These calculated values have been blurred a little, so none is exact

## zinc-blende GaP (F-43m), Mg on Ga's site next to O on P's site
approximate hybrid DFT (HSE06) results
(-1/0) defect level below the bottom of the conduction band: 0.65 eV

## alpha-Al₂O₃, Oᵢ-Cl_O complex
approximate hybrid DFT (HSE06) results
(+1/+2) defect level above the top of the valence band: 0.6 eV